Machine-learning estimates, not calculations

crystal & space group & system & functional & migration barrier [eV] \\
\hline
GaP & F-43m & F_P–V_P complex in charge state +3, zinc-blende & ML-predicted r2SCAN & 2.41 \\
CdTe & F-43m & bromine migration by the vacancy mechanism, zinc-blende, on Te's site, paired with a vacancy of Te, charge +3 & ML-HSE06 & 1.1 \\